# ML estimates for materials that may not exist

Calculations on ZrB2 on SiGe(001) with ML-r2SCAN yield an interface energy of 1.94 J/m².
With ML-r2SCAN, we obtain for a LaGa2 contact on diamond(100) an interface energy of 4.08 J/m².
With ML-r2SCAN, we obtain for RuB2 on N-terminated diamond(110) an interface energy of 5.07 J/m².
Calculations on PtSi on diamond(111) with ML-r2SCAN yield an interface energy of 3.20 J/m².
Calculations on a ScIr2 contact on c-BN(001) with ML-r2SCAN yield an interface energy of 3.15 J/m².
With ML-r2SCAN, we obtain for Ta3Sb on InGaP2(110) an interface energy of 0.65 J/m².
With ML-r2SCAN, we obtain for a VAu2 contact on InGaAs2(001) an interface energy of 0.70 J/m².
Calculations on a NiAs contact on InAlP2(110) with ML-r2SCAN yield an interface energy of 0.83 J/m².
With ML-r2SCAN, we obtain for a Pt contact on AlGaN2(0001) an interface energy of 0.01 J/m².
Calculations on W5Si3 on c-BN(110) with ML-r2SCAN yield an interface energy of 3.94 J/m².
Calculations on a Ba contact on GaN(000-1) with ML-r2SCAN yield an interface energy of 0.75 J/m².
Calculations on Ti3Ir on GaAs(001) with ML-r2SCAN yield an interface energy of 0.12 J/m².
Calculations on a La5Si3 contact on O-terminated diamond(100) with ML-r2SCAN yield an interface energy of -5.09 J/m².
With ML-r2SCAN, we obtain for a RhSi contact on 3C-SiC(110) an interface energy of 2.18 J/m².
With ML-r2SCAN, we obtain for a Nb3Ga contact on Cd2SeTe(110) an interface energy of 0.67 J/m².
With ML-r2SCAN, we obtain for a ScZn contact on AlAs(001) an interface energy of -0.22 J/m².